Throughout this document, values are a machine-learned model's estimates of what the named functional would produce, not calculations or measurements. Some random noise has been added.

ML-estimated HSE06 | substitutional La on the Si site with the Pt-on-Si substitution as its nearest neighbour in Si | pair dissociation energy (energy needed to split the neutral pair into isolated neutral defects) | 1.6 eV
If you need the pair dissociation energy (energy needed to split the neutral pair into isolated neutral defects) for silicon containing a substitutional Co atom and the Fe_i defect as nearest neighbours, ML-estimated HSE06 gives 1.8 eV.
In the ML-estimated HSE06 description of a pair of adjacent defects in SiGe (F-43m) comprising H occupying one Si site and the Ni-on-Si substitution, the binding energy (neutral pair relative to its separate neutral parts, positive if bound) is about 0.5 eV.
Question: For the Pt_i defect as a nearest neighbour of Sb occupying one Ge site in SiGe, ordered as zinc blende (the real alloy is random), what is the defect binding energy (pair and separate parts all uncharged, positive means bound) in ML-estimated HSE06? Answer: 0.47 eV.
For the pair binding energy for substitutional vanadium on the Si site next to Y occupying one Ge site in SiGe, ordered as zinc blende (the real alloy is random) (remark: all defects neutral), the ML-estimated HSE06 value is 3.5 eV.
With exchange and correlation described by ML-estimated HSE06, the complex binding energy (sum of the two neutral formation energies minus that of the neutral pair) for one Se atom in place of a host Ge atom and one Se atom in place of a host Si atom side by side in SiGe, ordered as zinc blende (the real alloy is random) is 1.6 eV.
Modelling the vacancy-dopant cluster P2GaV in germanium (remark: all defects neutral) with ML-estimated HSE06, one finds that the total cluster binding energy is 3.46 eV.
The ML-estimated HSE06 data give the neutral-pair binding energy (positive when the pair is more stable than its separate neutral parts) for a single vanadium interstitial immediately neighbouring interstitial Na in SiGe as 1.25 eV.
As for one H atom in an interstitial position added to a single In4V defect in Si, the trap binding energy (last interstitial only, all species neutral, positive if trapped) with ML-estimated HSE06 comes out at 1.5 eV.
Going by ML-estimated HSE06, the pairing energy (isolated neutral defects minus neutral pair, positive if bound) for S on a host lattice site paired with the vanadium-on-Ge substitution at nearest-neighbour distance in Ge (Fd-3m) should be 1.79 eV.
System: the nearest-neighbour pair of S on the Si sublattice and substitutional B in silicon (remark: all defects neutral); functional: ML-estimated HSE06; binding energy: 1.1 eV.
Based on ML-estimated HSE06, the pair binding energy for a complex of Ta at an interstitial site and substitutional Au on the Ge site at nearest-neighbour separation in SiGe, ordered as zinc blende (the real alloy is random) (remark: all defects neutral) is estimated at 1.93 eV.
This section concerns a single F interstitial added to the vacancy-centred C3V cluster in Si, whose attachment energy (one extra neutral interstitial joining a neutral cluster, positive if bound) in ML-estimated HSE06 is 3.48 eV.
The value we adopt for the ML-estimated HSE06 binding energy (cost of moving the two defects far apart, all species neutral) of Zn at an interstitial site directly beside Y at a site normally held by Ge in SiGe is 3.5 eV.
For F at a site normally held by Ge and a single Fe atom replacing Ge on neighbouring sites in SiGe (F-43m), we find the ML-estimated HSE06 pair dissociation energy (energy needed to split the neutral pair into isolated neutral defects) to be about 1.2 eV.
The ML-estimated HSE06 data give the interstitial trapping energy for the defect in silicon made by adding one H atom in an interstitial position to a cluster of one Ga substituted next to a vacancy (remark: all defects neutral) as about 2.8 eV.
According to ML-estimated HSE06, the pairing energy (isolated neutral defects minus neutral pair, positive if bound) for the nearest-neighbour configuration of W occupying one Ge site and one C atom in place of a host Si atom in SiGe (F-43m) equals 0.9 eV.
